Calculated results with some random noise added

crystal & symmetry & case & theory & CBM-referenced depth of ε(0/-1) [eV] \\
\hline
HfO2 & Pca21 & W on Hf's site & approximate HSE06 & 1.05 \\